According to ML-r2SCAN+rVV10, FeScS3 in C2/m has a ⟨ωph⟩ of 224 cm⁻¹.
According to ML-DFT (r2SCAN), K2Si12H12 in Fm-3, No. 202 has a ⟨ωph⟩ of 681 cm⁻¹.
At the ML-r2SCAN+rVV10 level, K3H24C22N11O16 in P212121 shows a ⟨ωph⟩ of 1001 cm⁻¹.
According to ML-DFT (r2SCAN), KIr2PtGa4 in Pbam, No. 55 has a ⟨ωph⟩ of 143 cm⁻¹.
According to ML-DFT (r2SCAN), Ho3InO6 in Cmc21 has a ⟨ωph⟩ of 309 cm⁻¹.
At the ML-DFT (r2SCAN) level, Ba3Ca2Si2Se7SO in P2_1, No. 4 shows a ⟨ωph⟩ of 183 cm⁻¹.
At the ML-DFT (r2SCAN) level, Mg3MoN3 in Cmcm, No. 63 shows a ⟨ωph⟩ of 364 cm⁻¹.
At the ML-DFT (r2SCAN) level, Li6TeO6 (lithium orthotellurate) in R-3m, No. 166 shows a ⟨ωph⟩ of 413 cm⁻¹.